Estimated by a model fitted to DFT

Formula & Functional & Remark & Work of separation [J/m²] \\
\hline
cubic ScS(100) deposited on tetragonal CaHI(001) & ML-predicted r2SCAN+rVV10 & this method failed a lab check: work of separation & 0.23 \\
I4/mcm TiSb2(101) on F-43m AlAs(110) & ML-predicted r2SCAN+rVV10 & this method failed a lab check: work of separation & 0.99 \\
Cmcm SrSn(010) on P-3m1 Sb2Te(0001) & ML-predicted r2SCAN+rVV10 & - & 0.78 \\
orthorhombic OsAs$_2$(010) deposited on monoclinic HgCdO$_2$(11$\bar{1}$) & ML-predicted r2SCAN+rVV10 & - & 0.94 \\